Machine-learning estimates, not calculations

According to ML-r2SCAN+rVV10, Pm-3m FeRh(100) on Fm-3m Xe(110) (remark: this method failed a lab check: work of separation) has an interfacial work of separation of 0.27 J m-2.